Estimates, from a fitted model

# ML-estimated Poisson coefficient; ML-estimated thermal conductivity [W/(cm K)]
Al7 Ba4 Ce6 N3 is 0.24 0.0158
Eu1 In3 is 0.27 0.241
Ti6C7Nb4N3 is 0.21 0.311